Estimated by a model fitted to DFT

Task: estimate the ML-predicted HSE result for Ga migration by the interstitial mechanism in Y3Al5O12 (space group Ia-3d) (garnet, charge +1).
Answer: migration barrier 0.67 eV

Task: estimate the ML-HSE result for B migration by the interstitial mechanism in WSe2 (space group P63/mmc) (bulk 2H, charge -1).
Answer: migration barrier 1.26 eV

Task: estimate the surrogate r²SCAN result for migration of the nickel interstitial in anatase titanium dioxide (space group I4₁/amd, #141) (+1 charge state).
Answer: migration barrier 0.63 eV

Task: estimate the ML-estimated r²SCAN result for diffusion of nitrogen-site copper via nitrogen vacancies in WC-type tantalum nitride (space group P6̄m2, #187).
Answer: migration barrier 4.44 eV